Machine-learning estimates, not calculations

surrogate HSE06 run on 2H-WSe2, defect pair of a nitrogen interstitial and carbon incorporated on the tungsten sublattice finished: pair binding energy for C_{W}[0] + N_{i}[+] ⇌ (C_{W}-N_{i})[+] (energy released on pairing) = 1.82 eV
estimated HSE06 run on zinc-blende GaAs [F-43m], defect pair of iodine incorporated on the arsenic sublattice and aluminum incorporated on the gallium sublattice (remark: shallow levels aren't counted) finished: charge-state transition level (2+/0) referenced to the VBM = 1.2 eV
ML-HSE06 run on rhombohedral LaAlO3 [R-3c], Cl on O's site next to interstitial F finished: pair binding energy for Cl_{O}[2+] + F_{i}[+] ⇌ (Cl_{O}-F_{i})[3+] (energy released on pairing) = 0.98 eV
surrogate HSE06 run on cubic C [Fd-3m], defect pair of a nitrogen interstitial and a substitutional beryllium dopant (remark: shallow levels aren't counted) finished: charge-state transition level (-/2-) referenced to the VBM = 5.08 eV
estimated HSE06 run on hexagonal La2O3 [P-3m1], defect pair of an oxygen vacancy defect and arsenic incorporated on the oxygen sublattice (remark: shallow levels aren't counted) finished: charge-state transition level (0/-) referenced to the VBM = 4.38 eV
ML-predicted HSE06 run on wurtzite GaN [P63mc], interstitial Ga next to interstitial Li finished: pair binding energy for E_F at the CBM (energy released on pairing) = 0.39 eV
estimated HSE06 run on zircon-type HfSiO4, defect pair of tantalum incorporated on the silicon sublattice and carbon incorporated on the oxygen sublattice finished: pair binding energy for C_{O}[2-] + Ta_{Si}[-] ⇌ (C_{O}-Ta_{Si})[3-] (energy released on pairing) = -0.05 eV
ML-predicted HSE06 run on monoclinic Ga2O3, defect pair of a chlorine interstitial and fluorine incorporated on the oxygen sublattice finished: pair binding energy for F_{O}[+] + Cl_{i}[-] ⇌ (F_{O}-Cl_{i})[0] (energy released on pairing) = 1.3 eV
ML-predicted r2SCAN run on monoclinic aluminum oxide (Al2O3) [C2/m], fluorine diffusing interstitially, θ-phase, singly positive finished: migration barrier = 1.31 eV
estimated HSE06 run on zinc-blende GaP [F-43m], Al on Ga's site next to Ta on Ga's site (remark: shallow levels aren't counted) finished: charge-state transition level (+/0) referenced to the VBM = 1.27 eV
ML-estimated HSE06 run on InGaZnO4 [P2/m], Ca on Zn's site next to interstitial Mn, an ordered alloy finished: pair binding energy for E_F at midgap (energy released on pairing) = 0.09 eV
surrogate HSE06 run on orthorhombic hafnium oxide (HfO2) [Pca21], defect pair of lanthanum incorporated on the hafnium sublattice and iron incorporated on the hafnium sublattice (remark: shallow levels aren't counted) finished: charge-state transition level (-/2-) referenced to the VBM = 1.66 eV
ML-r2SCAN run on cubic B1 N1 [F-43m], ruthenium diffusing interstitially, zinc-blende, net charge 0 finished: migration barrier = 1.96 eV
ML-predicted HSE06 run on cubic CaF2, defect pair of interstitial fluorine and a chromium interstitial (remark: shallow levels aren't counted) finished: charge-state transition level (3+/2+) referenced to the VBM = 0.41 eV
ML-estimated HSE06 run on monoclinic hafnium zirconium oxide (HfZrO4) [Pc], defect pair of lanthanum incorporated on the zirconium sublattice and carbon incorporated on the zirconium sublattice, chemically ordered alloy finished: pair binding energy for C_{Zr}[+] + La_{Zr}[-] ⇌ (C_{Zr}-La_{Zr})[0] (energy released on pairing) = 0.98 eV
estimated HSE06 run on rutile TiO2, defect pair of a copper interstitial and calcium incorporated on the titanium sublattice finished: pair binding energy for Ca_{Ti}[0] + Cu_{i}[2+] ⇌ (Ca_{Ti}-Cu_{i})[2+] (energy released on pairing) = 0.27 eV
ML-HSE06 run on 4H-SiC, defect pair of a lithium interstitial and germanium incorporated on the silicon sublattice finished: pair binding energy for neutral pair from neutral constituents (energy released on pairing) = 0.12 eV
ML-HSE06 run on cubic BAs [F-43m], defect pair of gallium incorporated on the boron sublattice and barium incorporated on the boron sublattice (remark: shallow levels aren't counted) finished: charge-state transition level (0/-) under the CBM = 0.69 eV
ML-predicted HSE06 run on 2H-WS2 [P63/mmc], defect pair of indium incorporated on the tungsten sublattice and iodine incorporated on the sulfur sublattice finished: pair binding energy for I_{S}[+] + In_{W}[-] ⇌ (I_{S}-In_{W})[0] (energy released on pairing) = 0.61 eV
ML-predicted r2SCAN run on cubic magnesium oxide (MgO) [Fm-3m], chromium diffusing interstitially, rock-salt, doubly positive finished: migration barrier = 0.68 eV
ML-r2SCAN run on SnO [P4/nmm], In migration by the interstitial mechanism, tetragonal, charge +3 finished: migration barrier = 0.77 eV
ML-HSE06 run on zircon-type ZrSiO4, defect pair of a hydrogen interstitial and barium incorporated on the silicon sublattice (remark: shallow levels aren't counted) finished: charge-state transition level (0/-) referenced to the VBM = 2.23 eV
ML-HSE06 run on monoclinic ZrO2, defect pair of tellurium incorporated on the oxygen sublattice and strontium incorporated on the zirconium sublattice (remark: shallow levels aren't counted) finished: charge-state transition level (2+/0) referenced to the VBM = 1.77 eV
ML-predicted r2SCAN run on cubic zinc telluride (ZnTe) [F-43m], carbon–vacancy pair moving on the tellurium sublattice, zinc-blende, doubly negative finished: migration barrier = 2.17 eV
surrogate HSE06 run on zinc-blende ZnS [F-43m], defect pair of molybdenum incorporated on the zinc sublattice and barium incorporated on the zinc sublattice finished: pair binding energy for Ba_{Zn}[0] + Mo_{Zn}[0] ⇌ (Ba_{Zn}-Mo_{Zn})[0] (energy released on pairing) = 0.12 eV
surrogate HSE06 run on wurtzite AlN, defect pair of zinc incorporated on the aluminum sublattice and rhenium incorporated on the aluminum sublattice finished: pair binding energy for Re_{Al}[+] + Zn_{Al}[-] ⇌ (Re_{Al}-Zn_{Al})[0] (energy released on pairing) = 0.67 eV
surrogate HSE06 run on diamond cubic Si [Fd-3m], defect pair of a beryllium interstitial and a substitutional palladium dopant (remark: shallow levels aren't counted) finished: charge-state transition level (+/0) under the CBM = 0.67 eV
estimated HSE06 run on quartz (SiO2) [P3221], defect pair of niobium incorporated on the silicon sublattice and carbon incorporated on the oxygen sublattice (remark: shallow levels aren't counted) finished: charge-state transition level (2+/+) under the CBM = 6.32 eV
ML-estimated HSE06 run on argutite (GeO2), defect pair of selenium incorporated on the oxygen sublattice and arsenic incorporated on the germanium sublattice finished: pair binding energy for As_{Ge}[+] + Se_{O}[+] ⇌ (As_{Ge}-Se_{O})[2+] (energy released on pairing) = -0.25 eV
surrogate HSE06 run on wurtzite ZnO [P63mc], Hf on Zn's site next to interstitial Li finished: pair binding energy for E_F at the VBM (energy released on pairing) = -0.93 eV
ML-estimated r2SCAN run on cubic Ir [Fm-3m], silver–vacancy pair moving on the iridium sublattice, fcc finished: migration barrier = 2.47 eV
ML-estimated r2SCAN run on cubic aluminum arsenide (AlAs) [F-43m], antimony diffusing interstitially, zinc-blende, triply positive finished: migration barrier = 1.73 eV